Estimates, from a fitted model

ML-estimated ΔH_f [eV atom⁻¹]
Cl6 S1 Tl2: -0.68
Tl0.94Li0.06O1.87: -0.65
Br6 Ge1 K2: -1.30
Cr6 Se10 Zn1: -0.74
Fe1 Li1 Te2: -0.51
Ag1 Dy1 S2: -1.52
Ba3 Br2 Si1: -1.56
Hf1 Ti2: -0.03
Ce2 Lu2 O7: -3.81
Se5 Si3: -0.54
Cl10 I6 Pb4 Tl2 Zn3: -1.04
Cr1 Mo1 O6: -1.71
Br4 Dy2 O1: -2.61
N1 O1 S2 Tb3 [C2/m]: -2.67
Hf1 Ni2 O4: -2.32
Ag1 F4 Y1: -3.32
Mn1 Ti1 [Pm-3m]: -0.26
TiNi2Ge: -0.57
Te0.02Se0.98 [P3121]: 0.02
Fe1 Li2 Se4 Sn1: -0.79
Ag0.35Bi0.55I1.96As0.04: -0.37
Pb1 S2: -0.36
Cs2 F6 La1 Na1 [Fm-3m]: -3.59
Co3 Cu1 Ni1 Rh6 S14: -0.54
SnICl: -0.81
Al2Na7: 0.03
Ho1 Sb2: -0.83
Cu2SeBr6: -0.39
K1 Te1 Tl1 [Pnma]: -0.70
Ni3 Sb7: -0.21
I1 O1 Tb1: -3.00
Cl3 In1: -1.40